ScSb in contact with AlGaN$_2$(000$\bar{1}$) by ML-DFT (r2SCAN) => interfacial energy 0.38 J/m2
AgScO$_2$ [R$\bar{3}$m], N-on-O substitution (N$_{O}$) by ML-hybrid DFT (HSE06) (remark: further charges may be stable) => acceptor ionization energy (−/0) 1.09 eV
SrCa3Sn2O8 [I4/mmm] by ML-hybrid DFT (HSE06) => electronic part of the relative permittivity (ε$_{el}$) 3.53
HfSe$_3$(001) (P2$_1$/m) on AlF$_3$(10$\bar{1}$4) (R$\bar{3}$c) by ML-r2SCAN+rVV10 with HSE06 band edges => E$_v$(HfSe$_3$) - E$_v$(AlF$_3$) 7.04 eV